These calculated values have been blurred a little, so none is exact

w-AlN, substitutional carbon on the nitrogen site neighboring an aluminum vacancy by approximate HSE06 (remark: C_N–v_Al can rearrange into a lower defect; v_Al can rearrange into a lower defect) -> binding energy (positive if they attract) (C_N(-1) + v_Al(-2) → C_N–v_Al(-3)) -0.54 eV
zinc-blende InP (F-43m), substitutional beryllium on the indium site neighboring substitutional magnesium on the indium site by approximate HSE06 -> binding energy (positive if they attract) (Fermi level at the valence band's top) 0.23 eV
HfSiO4 (I41/amd), Ti on Hf's site next to a vacancy of Hf by approximate HSE06 (remark: the host may rearrange around Ti_Hf–v_Hf(+1); the host may rearrange around v_Hf(+1)) -> binding energy (positive if they attract) (Ti_Hf(0) + v_Hf(+1) → Ti_Hf–v_Hf(+1)) 0.93 eV
zircon-type ZrSiO4, bromine interstitial migration, singly negative by approximate r2SCAN (remark: In r2SCAN a form with the displaced host atom further from the guest, or the host further rearranged, lies up to 1.1 eV below the lowest compact form) -> migration barrier (along [0 0 1]) 0.36 eV
α-quartz GeO2 (P3121), P on Ge's site next to a vacancy of Ge by approximate HSE06 (remark: the host may rearrange around P_Ge–v_Ge(+1); the host may rearrange around P_Ge–v_Ge(0); P_Ge–v_Ge can rearrange into a lower defect) -> transition level above valence band (+1/0) 3.49 eV
2H-WSe2, substitutional chlorine on the selenium site neighboring substitutional nitrogen on the selenium site by approximate HSE06 -> binding energy (positive if they attract) (Cl_Se(+1) + N_Se(-1) → Cl_Se–N_Se(0)) 0.97 eV
diamond cubic Si, substitutional gold impurity neighboring interstitial hydrogen by approximate HSE06 -> binding energy (positive if they attract) (Au_Si(-1) + H_i(+1) → Au_Si–H_i(0)) 1.75 eV
monoclinic HfO2, substitutional titanium on the hafnium site by approximate HSE06 -> transition level above valence band (-1/-2) 5.67 eV
wurtzite GaN (P63mc), Al on Ga's site next to O on N's site by approximate HSE06 -> binding energy (positive if they attract) (between neutral defects) -0.02 eV
hexagonal La2O3, substitutional germanium on the lanthanum site neighboring substitutional nitrogen on the oxygen site by approximate HSE06 (remark: the host may rearrange around Ge_La–N_O(-2); some electrons of Ge_La–N_O(-4) may be the host's own) -> transition level above valence band (-2/-4) 4.6 eV
α-quartz SiO2, substitutional fluorine on the oxygen site neighboring substitutional fluorine on the oxygen site by approximate HSE06 -> binding energy (positive if they attract) (Fermi level at the conduction band's bottom) -0.45 eV
3C-SiC (F-43m), P on Si's site next to a vacancy of C by approximate HSE06 -> binding energy (positive if they attract) (P_Si(+1) + v_C(0) → P_Si–v_C(+1)) 0.8 eV
β-Ga2O3 (C2/m), substitutional sulfur on the oxygen site neighboring interstitial hydrogen by approximate HSE06 (remark: S_O–H_i(+5) may not be converged; the host may rearrange around S_O–H_i(+5); S_O(+4) may not be converged; the host may rearrange around S_O(+4)) -> binding energy (positive if they attract) (S_O(+4) + H_i(+1) → S_O–H_i(+5)) -0.89 eV
bixbyite In2O3, substitutional hafnium on the indium site neighboring interstitial oxygen by approximate HSE06 -> binding energy (positive if they attract) (Hf_In(+1) + O_i(-2) → Hf_In–O_i(-1)) 1.57 eV
tetragonal SnO, zirconium interstitial migration, doubly positive by approximate HSE06 (remark: In r2SCAN a form with the displaced host atom further from the guest, or the host further rearranged, lies up to 0.6 eV below the lowest compact form; The lowest form's or the saddle's largest moves, in the smaller cell and then in HSE06, add up to over 0.8 Å, so HSE06's value is less sure) -> migration barrier (within the (0 0 1) plane) 1.86 eV
hexagonal BN, substitutional beryllium on the boron site neighboring substitutional oxygen on the nitrogen site by approximate HSE06 -> binding energy (positive if they attract) (Be_B(-1) + O_N(+1) → Be_B–O_N(0)) 2.09 eV